Estimated by a model fitted to DFT

compound  theory  remark  work of separation [J m⁻²]
P212121 Rb2S5(001) on P3221 CaIr2P2(10-10)  ML-predicted r2SCAN+rVV10  -  1.49
P63/mmc Hf(10-10) on Fm-3m HgF2(100)  ML-predicted r2SCAN+rVV10  this method failed a lab check: work of separation  5.82
Cu(111)/Al-terminated 211 MAX-type Ta2AlC(0001)  ML-predicted r2SCAN+rVV10  this method has passed no lab check, and failed one on pairs that react  3.43
trigonal Sc2C(0001) deposited on cubic YP(100)  ML-predicted r2SCAN+rVV10  -  1.91
cubic Ir3Ge7(110) deposited on monoclinic CoGe(100)  ML-predicted r2SCAN+rVV10  -  2.52
P4/nmm PrOCl(001) on Pm-3m KZnF3(100)  ML-predicted r2SCAN+rVV10  -  0.59
orthorhombic CrB4(101) deposited on cubic LiF(100)  ML-predicted r2SCAN+rVV10  this method failed a lab check: work of separation  0.54
cubic Xe(111) deposited on cubic Si(110)  ML-predicted r2SCAN+rVV10  -  0.19
hexagonal Zr(0001) deposited on orthorhombic SrH2(011)  ML-predicted r2SCAN+rVV10  this method failed a lab check: work of separation  1.81
hexagonal SrPd5(11-21) deposited on hexagonal MgTe(10-10)  ML-predicted r2SCAN+rVV10  this method failed a lab check: work of separation  1.48
R-3c Al2O3(0001) on R-3m UO2F2(0001)  ML-predicted r2SCAN+rVV10  -  0.54
orthorhombic MgGeN2(010) deposited on rhombohedral NaHF2(01-12)  ML-predicted r2SCAN+rVV10  -  0.9
cubic Cu(111) deposited on orthorhombic ScGe(010)  ML-predicted r2SCAN+rVV10  -  2.32
cubic HfMo2(100) deposited on hexagonal LaGa2(10-12)  ML-predicted r2SCAN+rVV10  -  2.99
P6222 NbSi2(0001) on Pbcn FeAl3Si2(110)  ML-predicted r2SCAN+rVV10  -  2.95
cubic LaMg3(110) deposited on cubic YB12(110)  ML-predicted r2SCAN+rVV10  -  3.91